formula, symmetry, method, bulk modulus [GPa]
NiCu₄Fe₈TiTa₂, P4/mmm, ML-DFT-r2SCAN, 168
Rb2LiVTe4, Fddd, ML-r2SCAN+rVV10, 15
Co-Rh-Cd compound CoRh₂Cd, P4/mmm, ML-DFT-r2SCAN, 178
Ca-Mg-Zn compound Ca₂MgZn₂, P4/mbm, ML-r2SCAN+rVV10, 38
MoInV₂YAsO₁₂, P2₁, ML-r2SCAN+U, 118
NiPd3, P63/mmc, ML-DFT-PBEsol, 199
AgAsO2, C2, ML-DFT-r2SCAN, 34
Ta-Ni-Pt compound TaNi₂Pt, P6₃/mmc, ML-DFT-r2SCAN, 257
BaGe₅O₉, P1, ML-r2SCAN+rVV10, 64
SrAu2Zn, R-3m, ML-DFT-r2SCAN, 61
Mn₄Zr₉La₃N₂O₁₂, P1̄, ML-DFT-r2SCAN, 163
Rb-Hg-Sn compound RbHgSn, P6₃/mmc, ML-r2SCAN+rVV10, 23
CsYTe₂ (cesium yttrium telluride), I4̄2d, ML-DFT-r2SCAN, 15
BaScCr₂Se₄ (barium scandium chromium selenide), P4mm, ML-r2SCAN+rVV10, 57
TlZn2InCu2Pd2, P4/mmm, ML-DFT-r2SCAN, 102
Ta-Ni-Sn compound Ta₂NiSn₇, C2/m, ML-r2SCAN+rVV10, 91